Estimated by a model fitted to DFT

Compound, Case, Functional, "Binding energy of the complex (neutral pair from neutral constituents, energy cost of separating the pair) [eV]"
anatase (TiO2), pair made of an arsenic dopant on a titanium site and a hydrogen interstitial defect (As_Ti–H_i), estimated HSE, 0.87